Estimates, from a fitted model

# ML-estimated band gap [eV]; ML-estimated thermal conductivity [W/(cm K)]; ML-estimated melting point [K]; ML-estimated formation enthalpy [eV/atom]; ML-estimated average atomic volume [Å³/atom]
MgSiAg$_2$S$_4$: 3.27, 0.0052, 1200, -0.81, 21.3
Mn2Bi2Te5 [P-3m1]: 0.19, 0.0144, 1000, -0.32, 30.3
BiNb(SrO$_3$)$_2$: 2.88, 0.0123, 1900, -2.68, 14.75
C$_2$Fe$_2$Rb: 1.78, 0.062, 1200, 0.15, 18.61
MnPb(FS$_3$)$_2$ [P$\bar{1}$, #2]: 1.89, 0.0105, 770, -0.85, 20.6
CHgN$_4$PdRb$_2$: 2.26, 0.0173, 820, -0.01, 20.2
Ba2HoTaO6: 4.48, 0.0325, 2900, -3.51, 15.05
MnTl$_2$Ge$_{13}$Bi$_6$Te$_{25}$: 0.33, 0.0069, 780, -0.24, 29.6
TeN$_2$: 2.36, 0.073, 560, 0.69, 18.88
La2SnO3F2: 3.43, 0.0261, 1600, -3.45, 16.48
BaGa$_{0.03}$Al$_{1.97}$O$_4$: 6.48, 0.0292, 2100, -3.44, 14.91
Zn$_2$Sb$_{0.64}$Bi$_{1.36}$S$_5$: 1.58, 0.0075, 1000, -0.57, 23.0
Al0.25In0.75Sb [F-43m]: 0.62, 0.055, 900, -0.18, 32.6
Cs$_2$Hg$_2$PdBr$_8$: 2.22, 0.00355, 640, -1.05, 33.7
Ca$_2$PdH$_7$F: 2.96, 0.0265, 880, -0.83, 10.48
Rb$_2$Pd$_{0.94}$Pt$_{0.06}$C$_2$: 2.61, 0.0212, 1100, -0.03, 26.4